Surrogate-model predictions for materials that may not exist (not first-principles results).

When CuPd(110) on MgWO4(010) (wolframite structure) is calculated with ML-r2SCAN+rVV10 with HSE06 band edges, the n-type barrier height is 1.14 eV.
When tin incorporated on the indium sublattice in ZnInAsS in R3m (in the growth regime where the defect forms most readily) is calculated with ML-r2SCAN+rVV10 with HSE06 band edges (remark: further charges may be stable), the ΔH_f (E_F = E_VBM + E_g/2) is 0.07 eV.
We ran ML-r2SCAN+rVV10 on Ni (001) bonded to B-terminated W₂B (001) (remark: this method failed a lab check) and found that its W_sep is 4.94 J m⁻².
When Sr₂GaZn₃Ge₄ in P-4m2 is calculated with ML-DFT-r2SCAN, the shear modulus G is 31.1 GPa.